Rough figures, taken from calculations and perturbed at random

According to approximate HSE06, calcium in place of one gallium atom paired with a gallium vacancy in β-Ga2O3 (C2/m) (remark: Ca_Ga–v_Ga(+3) can rearrange into a lower defect; the host may rearrange around Ca_Ga–v_Ga(+3); Ca_Ga–v_Ga can rearrange into a lower defect; v_Ga(+2) can rearrange into a lower defect; the host may rearrange around v_Ga(+2); v_Ga can rearrange into a lower defect) has a fixed-charge binding energy for Ca_Ga(+1) + v_Ga(+2) → Ca_Ga–v_Ga(+3) of 1.18 eV.

At the approximate HSE06 level, B substituting for C as a nearest neighbour of a single B atom replacing C in 4H-SiC (P63mc) shows a binding energy when E_F lies at the valence band's top of 0.94 eV.

At the approximate HSE06 level, a single Al atom replacing Hf as a nearest neighbour of Ta on the Hf sublattice in polar orthorhombic HfO2 (remark: some electrons of Al_Hf–Ta_Hf(-3) may be the host's own) shows a complex binding energy for total charge -3 of -0.63 eV.

According to approximate HSE06, the 1NN complex of Y at a site normally held by Hf with a single C atom replacing O in HfZrO4 (Pc) (an ordered alloy) (remark: the host may rearrange around C_O–Y_Hf(+5); C_O–Y_Hf(+5) may not be converged; the host may rearrange around C_O(+6); C_O(+6) may not be converged; the host may rearrange around Y_Hf(+1)) has a complex binding energy with E_F at the host's own trapped hole's level of 0.21 eV.

According to approximate HSE06, F occupying one O site with the La-on-Sr substitution as its nearest neighbour in tetragonal SrTiO3 (remark: sensitive to the host's soft mode; the perfect host can distort, which the reference lacks) has a binding energy for all-neutral constituents of -0.16 eV.

According to approximate HSE06, a vacant oxygen site beside calcium at a lanthanum site in rhombohedral LaAlO3 has a binding energy evaluated at the conduction band's bottom of -0.11 eV.

At the approximate HSE06 level, the nearest-neighbour configuration of the Al-on-Ga substitution and an empty Ga lattice site in wurtzite GaN shows a binding energy of the neutral pair of 0.48 eV.

According to approximate HSE06, the N_Si substitutional defect paired with H at an interstitial site at nearest-neighbour distance in diamond cubic Si (Fd-3m) has a stabilization energy of the pair in N_Si(-1) + H_i(+1) → N_Si–H_i(0) of 2.68 eV.

At the approximate HSE06 level, a complex of the Zn_In substitutional defect and the O monovacancy at nearest-neighbour separation in bixbyite In2O3 shows a Fermi-level-dependent binding energy at mid-gap of 1.13 eV.

According to approximate HSE06, Mg on Zn's site next to a vacancy of Zn in wurtzite ZnO has a reaction energy gain for Mg_Zn(0) + v_Zn(-2) → Mg_Zn–v_Zn(-2) of 0.3 eV.

At the approximate HSE06 level, a nearest-neighbor pair of a fluorine interstitial and interstitial fluorine in α-quartz SiO2 (remark: F_i can rearrange into a lower defect) shows a binding energy when E_F lies at mid-gap of -0.47 eV.

According to approximate HSE06, the nearest-neighbour pair of N at a site normally held by As and Si at a site normally held by Ga in zinc-blende GaAs has a neutral-state association energy of -0.69 eV.

At the approximate HSE06 level, C at a site normally held by Al next to the O_i defect in α-Al2O3 shows a complex binding energy, C_Al(+1) + O_i(-2) → C_Al–O_i(-1) of 3.4 eV.

According to approximate HSE06, the Al-on-Si substitution as a nearest neighbour of the Hf_Si substitutional defect in β-Si3N4 has a binding energy (positive if they attract) (Al_Si(-1) + Hf_Si(0) → Al_Si–Hf_Si(-1)) of -0.11 eV.

At the approximate HSE06 level, one Zr atom in place of a host Y atom next to Ge on the Y sublattice in cubic Y2O3 (Ia-3) shows an energy lowering upon pairing, Ge_Y(+1) + Zr_Y(+1) → Ge_Y–Zr_Y(+2) of 0.2 eV.

According to approximate HSE06, Cl on S's site next to Cl on S's site in tungstenite (WS2) (P63/mmc) has a neutral binding energy of 0.6 eV.

According to approximate HSE06, a nearest-neighbor pair of nitrogen in place of one phosphorus atom and magnesium substituting for indium in ZB InP has a E_B (neutral) of -0.1 eV.

At the approximate HSE06 level, the 1NN complex of an extra F atom between lattice sites with one As atom in place of a host Ge atom in diamond-cubic Ge (Fd-3m) shows a binding energy (positive if they attract) (between neutral defects) of 1.03 eV.

At the approximate HSE06 level, a complex of a tellurium atom occupying an arsenic site and tellurium in place of one arsenic atom in In0.5Ga0.5As, with In and Ga in alternate (001) planes (the real alloy is mostly random) shows a binding energy (positive if they attract) (between neutral defects) of -0.2 eV.

According to approximate HSE06, a single Na atom replacing Zn in the first coordination shell of Al at a site normally held by Zn in zinc-blende ZnS has an equilibrium binding energy at mid-gap of 0.19 eV.

According to approximate HSE06, a single Li atom replacing Al and B at a site normally held by Al side by side in wurtzite AlN has an association energy for B_Al(0) + Li_Al(-1) → B_Al–Li_Al(-1) of 0.49 eV.

According to approximate HSE06, the nearest-neighbour pair of Ga at a site normally held by Zn and the N-on-O substitution in InGaZnO4 (P2/m) (an ordered alloy) (remark: Ga_Zn–N_O(+4) may not be converged; the host may rearrange around N_O(+3); N_O(+3) may not be converged) has a binding energy associated with Ga_Zn(+1) + N_O(+3) → Ga_Zn–N_O(+4) of -1.26 eV.

According to approximate HSE06, a nearest-neighbor pair of a F_i interstitial and Nb at a Zr site in monoclinic ZrO2 (P21/c) (remark: Nb_Zr–F_i can rearrange into a lower defect; F_i can rearrange into a lower defect) has a pair binding energy (Nb_Zr(0) + F_i(-1) → Nb_Zr–F_i(-1)) of 0.17 eV.

According to approximate HSE06, chlorine on the selenium site paired with oxygen in place of one selenium atom in bulk 2H-WSe2 has a pair binding energy for a Fermi level at the conduction band's bottom of -0.02 eV.